Estimated by a model fitted to DFT

compound, method, remark, ideal work of separation [J m⁻²]
cubic V(110) deposited on rhombohedral SrNiF6(10-10), ML-predicted r2SCAN+rVV10, this method failed a lab check: work of separation, 5.1
cubic LuS(100) deposited on hexagonal Pm(0001), ML-predicted r2SCAN+rVV10, -, 1.6